Neural-network predictions for possibly hypothetical materials.

At the ML-r²SCAN+rVV10 level, AsSrTeY (space group R3m, #160) shows a bulk over shear modulus of 1.50.
At the ML-r2SCAN level, F18FrRb2Sb3 (space group P-4n2, #118) shows an estimated band gap with spin-orbit coupling of 5.76 eV.
According to ML-HSE06, MgP2Zn2 (space group P-3m1, #164) has a birefringence of 0.049.
At the ML-r2SCAN level, Al7Ge2Ru6Y2Zn (space group P1, #1) shows a transverse sound speed of 3.41 km/s.
According to ML-r²SCAN+U, Ba8CoMn2O12 (space group P-1, #2) has a vibrational free energy (1000 K) of -339 meV/atom.
According to ML-r2SCAN, Ba2ZnPt3Si4 (space group P-4m2) has a reflectance (633 nm) of 56.4 %.
At the ML-r2SCAN level, Ge2IrLa6 (space group R3m, #160) shows a permittivity at 633 nm (ε2) of 18.0.
At the ML-r²SCAN+rVV10 shifted to the HSE06 gap level, CdHg2S4Zn (space group P-42m, #111) shows a direct absorption at 589 nm of 6.7 per μm.